formula & symmetry & theory & r.m.s. Fermi speed [×10⁵ m/s] \\
\hline
Mg$_{42}$In$_7$Ga$_7$Pd$_5$Pb$_3$ & C2/m, no. 12 & ML-r2SCAN & 6.18 \\
LaHfGa2 & Pnma & ML-r2SCAN & 2.60 \\
CoRh$_3$Pt$_{12}$ & P4/mmm, no. 123 & ML-r2SCAN & 3.73 \\
La5Ti12InPb3S3 & I-4m2 & ML-r2SCAN & 1.87 \\
V$_3$Fe$_2$Si$_4$ & R3m, no. 160 & ML-r2SCAN & 1.50 \\
Fe$_2$Co$_3$Pd$_9$Ru$_2$ & P$\bar{3}$m1, no. 164 & ML-r2SCAN & 3.95 \\
SmPdIn & P$\bar{6}$2m, no. 189 & ML-r2SCAN & 3.51 \\
Cr2Ni6Pt & C2/m & ML-r2SCAN & 1.62 \\
CaY$_2$Ni$_4$Au$_2$ & C2/m, no. 12 & ML-r2SCAN & 3.51 \\
YPt$_2$Sb & Pnma, no. 62 & ML-r2SCAN & 4.14 \\
Sc$_8$MgC$_5$ & C2/m, no. 12 & ML-r2SCAN & 1.97 \\
MgPd$_2$Y$_6$ & C2/m, no. 12 & ML-r2SCAN & 2.23 \\
Ca$_3$Cu$_2$Rh & C2/c, no. 15 & ML-r2SCAN & 4.36 \\
Rb$_4$Eu$_4$Pt$_6$F$_{43}$ & Cmmm, no. 65 & ML-r2SCAN & 0.480 \\
Sc$_6$ZnGa$_{12}$Ni$_2$Rh$_9$ & P4/mmm, no. 123 & ML-r2SCAN & 4.32 \\
HfTiP$_2$ & P6$_3$mc, no. 186 & ML-r2SCAN & 3.87 \\
Pd$_3$PtAl$_2$ & P2$_1$/m, no. 11 & ML-r2SCAN & 6.37 \\
Y$_3$Ni$_2$Mn$_4$ & P$\bar{6}$, no. 174 & ML-r2SCAN & 1.81 \\
Mg$_2$Pt$_5$AlLa$_2$ & P4/mbm, no. 127 & ML-r2SCAN & 5.23 \\
SrRhIrGe2 & I-4m2 & ML-r2SCAN & 7.08 \\
ZrTi$_7$PtAu$_{22}$ & Pmmn, no. 59 & ML-r2SCAN & 3.32 \\
Sc$_5$Ga$_4$Pt & P4/mmm, no. 123 & ML-r2SCAN & 4.45 \\
Y$_6$AuSb$_2$ & Imm2, no. 44 & ML-r2SCAN & 2.50 \\
Mg$_5$Cu$_6$Al & Immm, no. 71 & ML-r2SCAN & 11.0 \\